Machine-learning estimates for known or invented materials.

ML-r²SCAN run on K solute in Ag at 650 K finished: free energy of segregation to grain boundaries = -0.81 eV